Neural-network predictions.

With ML-r2SCAN, we obtain for the (11-20) surface of Zr2Fe20SiRh4 (R3m) a workfunction of 4.07 eV.

With ML-r2SCAN, we obtain for TiCr5C4 (#12) an unscreened plasma frequency of 2.01 eV.

With ML-r2SCAN, we obtain for Ga in dilute solid solution in palladium (Pd) a solution enthalpy referenced to the pure solute element of -2.02 eV.

Calculations on Zr3Sc3Pd3C5 (Fd-3m) with ML-r2SCAN yield a G of 91 GPa.

Calculations on amorphous Al63Hf22Y15 oxide with ML-r²SCAN with HSE06's shift (remark: a learned potential made the glass; this method failed a lab check) yield a predicted Tauc band gap of 5.87 eV.

Calculations on S in Ir at 550 K with ML-r2SCAN yield a Gibbs energy of GB segregation of -1.88 eV.

Calculations on the (213) face of C14H22 (#122) with ML-r2SCAN yield a surface energy σ of 0.05 J m-2.

With ML-r²SCAN with HSE06 band edges, we obtain for a zirconium substitutional on erbium (Zr_Er) in NaErS2 (#166) (remark: further charges may be stable; 4f levels left out) an acceptor level (0/-) above Ev of 3.16 eV.

With ML-r2SCAN, we obtain for Al2O3 with a Ni3Hf metal gate (remark: a learned potential made the glass; this method failed a lab check) an effective workfunction Φ_eff of 4.10 eV.

Calculations on the (10-11) face of Ba2Zn7(AsO4)6 (#147) (from the bulk band edges) with ML-r2SCAN yield an ionization potential of 7.35 eV.

With ML-HSE06, we obtain for Sr2CoMoO6 (#14) an electronic dielectric constant of 4.84.

Calculations on Mg3Ga2 (C2/m) with ML-r2SCAN yield an unscreened plasma frequency of 6.40 eV.